Surrogate-model predictions for known or invented materials (not simulated directly).

| formula | theory | remark | result |
|---|---|---|---|
| largely disordered MoHf on top of a-Al2O3 | ML-r2SCAN | a learned potential made the glass | unrelaxed work of separation 4.04 J/m² |
| amorphous Sb56Pb40Ga4 oxide | ML-r2SCAN+rVV10 | a learned potential made the glass | density 6.79 g/cm³ |